crystal & symmetry & system & theory & result \\
\hline
RbAg2AuS2 & C2/m, no. 12 & - & ML-r²SCAN+rVV10 shifted to the HSE06 gap & V_d 10.1 \\
Cs2BaGeBr6 & Fm-3m & - & ML-r²SCAN+rVV10 & splitting of the top two valence bands 1.121 eV \\
Tl5Se2I & I4/mcm, no. 140 & - & ML-r²SCAN+rVV10 & κ_ph,min 0.259 W m-1 K-1 \\
Al12C5S8 & I-4, no. 82 & phosphorus substituting for sulfur & ML-r²SCAN+rVV10, against HSE06's band edges & deepest defect level measured from the nearest band edge 0.90 eV \\
Y4SbTe2N & P2/m, no. 10 & - & ML-r²SCAN+rVV10 & bulk modulus under hydrostatic loading 76 GPa \\
YAuOTe & Cmme, no. 67 & - & ML-r2SCAN & estimated minimum vertical band gap in the presence of SOC 0.63 eV \\
Sr3AcMn2O8 & Amm2 & - & ML-r²SCAN+U & average speed of sound 3.86 km/s \\
Sr2SiRuO6 & Fm-3m, no. 225 & - & ML-r2SCAN & shear-wave speed c_s 4.42 km/s \\
SnY2UO8 & Pmmm, no. 47 & - & ML-r2SCAN & estimated minimum vertical band gap in the presence of SOC 1.77 eV \\
Ca2La6Hf2In4Ag & P1, no. 1 & - & ML-r2SCAN & absorptive part ε_2 of the complex permittivity for 633 nm light 19.8 \\
LaTa2Ru9 & R-3m, no. 166 & - & ML-r2SCAN & largest sphere-integrated spin magnetic moment 0.36 μB \\
K3P & P63/mmc & - & ML-r2SCAN & electronic part of the polarisability (α_el) 20.4 Å³ per formula unit \\
Ba3MnNb2O6 & P-3m1, no. 164 & - & ML-r²SCAN+U & C44 56.6 GPa \\
SrCl2(111) on top of KSmS2(0001) & - & - & ML-r²SCAN+rVV10 & interface dipole 0.54 eV \\
MgBa2O3 & Cmc21, no. 36 & - & ML-r2SCAN & electronic part of the polarisability (α_el) 11.9 Å³ per formula unit \\
LiURuO6 & P63/mmc, no. 194 & at 300 kelvin & ML-r2SCAN & anharmonic phonon line width in % of frequency (heat-capacity-weighted average) 3.21 \\